Neural-network predictions for real and hypothetical materials (not calculations):

We ran ML-r2SCAN on ThSn2 [Cmcm, No. 63] and found that its ε_2 at 1.5 eV excluding the intraband (Drude) term is 26.
We ran ML-r2SCAN on Mg2Zn3Ni3Ag10Ir6 [Amm2] and found that its ε_2 at 1.5 eV excluding the intraband (Drude) term is 26.
When Pd3Si [P6322, No. 182] is calculated with ML-r2SCAN, the ε_2 at 1.5 eV excluding the intraband (Drude) term is 25.
We ran ML-r2SCAN on Ca4MgGe3 [I4/mcm] and found that its ε_2 at 1.5 eV excluding the intraband (Drude) term is 9.
We ran ML-r2SCAN on MgRhPtSb [F-43m] and found that its ε_2 at 1.5 eV excluding the intraband (Drude) term is 8.
We ran ML-r2SCAN on Hf7Al4VC10 [C2221, No. 20] and found that its ε_2 at 1.5 eV excluding the intraband (Drude) term is 14.
When FeGaAs [P21/m] is calculated with ML-r2SCAN, the ε_2 at 1.5 eV excluding the intraband (Drude) term is 25.
We ran ML-r2SCAN on Sc2Ga4SbAu5 [Pnma, No. 62] and found that its ε_2 at 1.5 eV excluding the intraband (Drude) term is 33.